Within ML-r²SCAN, amorphous Co36Nb30P34 (remark: a learned potential made the glass; the modulus is about 15% above a fully relaxed glass's) is found to have a Young's modulus of elasticity of 189 GPa.

Within ML-r2SCAN+rVV10, glassy indium silicon oxide (In0.59Si0.41O1.705) (remark: a learned potential made the glass) is found to have a Young's modulus of elasticity of 89 GPa.

glassy silicon titanium boron sodium oxide (Si0.4Ti0.26B0.24Na0.1O1.73) was studied in ML-r2SCAN+rVV10 (remark: a learned potential made the glass), where its Young's modulus of elasticity equals 55 GPa.

glassy P-Sb-Se-S (32 at.% Sb, 31 at.% Se and 3 at.% S, balance P) was studied in ML-r2SCAN+rVV10 (remark: a learned potential made the glass), where its Young's modulus of elasticity equals 24.0 GPa.

Within ML-r²SCAN, amorphous Co72Zr11Ta10Sc7 (remark: a learned potential made the glass; the modulus is about 15% above a fully relaxed glass's) is found to have a Young's modulus of elasticity of 132 GPa.

Within ML-r2SCAN+rVV10, glassy tungsten zirconium strontium oxide (W0.41Zr0.36Sr0.23O2.18) (remark: a learned potential made the glass) is found to have a Young's modulus of elasticity of 59 GPa.

Within ML-r2SCAN+rVV10, glassy niobium titanium silicon oxide (Nb0.49Ti0.48Si0.03O2.245) (remark: a learned potential made the glass) is found to have a Young's modulus of elasticity of 89 GPa.

glassy tantalum barium silicon zirconium oxide (Ta0.48Ba0.22Si0.22Zr0.08O2.02) was studied in ML-r2SCAN+rVV10 (remark: a learned potential made the glass), where its Young's modulus of elasticity equals 70 GPa.